Estimated by a model fitted to DFT

[ML-HSE06] monoclinic HfO2 [P21/c], Mo_Hf substitutional defect with one Cu atom in an interstitial position as its nearest neighbour (remark: shallow levels aren't counted): position of the +4/+3 level above the VBM = 1.73 eV